Estimates for ideal, clean interfaces

formula  theory  remark  ideal work of separation [J m-2]
Ta-terminated tungsten carbide-type tantalum nitride (101̄2) covered by calcium(111)  ML-estimated r²SCAN+rVV10  this method has passed no lab check, and failed one on pairs that react  2.11
hexagonal magnesium(0001)/trigonal CaO₂H₂(0001) interface  ML-estimated r²SCAN+rVV10  this method failed a lab check: work of separation  0.25
hexagonal strontium(101̄0)/rhombohedral Sr₃P₂O₈(011̄2) interface  ML-estimated r²SCAN+rVV10  this method failed a lab check: work of separation  0.87
cubic ruthenium aluminide (110)/cubic rubidium calcium fluoride (110) interface  ML-estimated r²SCAN+rVV10  this method failed a lab check: work of separation  0.65
Fm-3m NaF(100) on P3121 Te(10-10)  ML-estimated r²SCAN+rVV10  -  0.22
P42/mnm MoO2(101) on R-3 CaMgC2O6(10-11)  ML-estimated r²SCAN+rVV10  this method failed a lab check: work of separation  1.09
cubic chromium(100)/cubic potassium nickel trifluoride (100) interface  ML-estimated r²SCAN+rVV10  this method failed a lab check: work of separation  0.97
P63/mcm Hf5Ge3(10-10) on Cmcm Sr2Ta2O7(010)  ML-estimated r²SCAN+rVV10  this method failed a lab check: work of separation  2.09
trigonal platinum ditelluride (0001)/orthorhombic SrGa₂Te₄(110) interface  ML-estimated r²SCAN+rVV10  this method failed a lab check: work of separation  0.31
hafnium germanate (112) covered by beryllium(0001)  ML-estimated r²SCAN+rVV10  this method failed a lab check: a work of adhesion's change between two substrates  1.77
orthorhombic molybdenum digermanide (001)/tetragonal hafnium oxide (101) interface  ML-estimated r²SCAN+rVV10  this method failed a lab check: work of separation  1.77
Pnma PdGe(101) on P-3m1 Ge2As2Te5(0001)  ML-estimated r²SCAN+rVV10  this method failed a lab check: work of separation  1.03
hexagonal Ti₂GaC(0001)/monoclinic strontium dialuminate (100) interface  ML-estimated r²SCAN+rVV10  this method failed a lab check: work of separation  2.19
orthorhombic dicobalt silicide (001)/rhombohedral indium fluoride (112̄0) interface  ML-estimated r²SCAN+rVV10  this method failed a lab check: work of separation  1.4
cubic niobium(100)/tetragonal pentavanadium trisilicide (110) interface  ML-estimated r²SCAN+rVV10  -  4.64
tetragonal iron platinum (001)/cubic MgAu(110) interface  ML-estimated r²SCAN+rVV10  -  3.43
orthorhombic Pt₃Ge₂(100)/monoclinic yttrium tantalate (010) interface  ML-estimated r²SCAN+rVV10  this method failed a lab check: work of separation  0.87
Pnnm CuSe2(101) on P-3m1 Ag2F(01-11)  ML-estimated r²SCAN+rVV10  -  0.88
orthorhombic strontium hafnate (001)/rhombohedral barium orthovanadate (011̄2) interface  ML-estimated r²SCAN+rVV10  -  1.24
cubic nickel(110)/cubic platinum(100) interface  ML-estimated r²SCAN+rVV10  -  4.44
hexagonal vanadium aluminum carbide (0001)/tetragonal tantalum dioxide (110) interface  ML-estimated r²SCAN+rVV10  -  2.97
I4/mmm Tb2O2Te(102) on Immm Li2PdO2(001)  ML-estimated r²SCAN+rVV10  -  1.18
Fm-3m Cu(100) on P6/mmm ThNi2(10-10)  ML-estimated r²SCAN+rVV10  -  3.8
orthorhombic indium monosulfide (100)/cubic iron disulfide (100) interface  ML-estimated r²SCAN+rVV10  -  0.63